Estimates, from a fitted model

Each compound, then its ML-estimated average volume per atom [Å³/atom]
Cr₃O₁₂ZnZr: 14.93
Ba₃Bi₄Sn₂: 37.0
Ge₄Li₁₂Mg₃: 16.43
Br₆O₂₇Sn₅Zn₂: 15.34
Cl₆Li₃NO₃Si: 19.27
K₇N₄Ta: 22.3
YbCu4: 15.01
SbAg3Se4: 26.0
C₂CaGd₂O₈: 12.05
Cd₃S₁₂Sb₄Sm₂ [#12]: 23.6
In0.539Nb3Te3.6S0.4 [P63/m]: 24.2
lithium magnesium borate (LiMgBO₃): 9.04
La2CI: 26.9
CaH₃Li: 9.83
Br₆K₂W: 31.2
BiBrH₂O₂: 14.77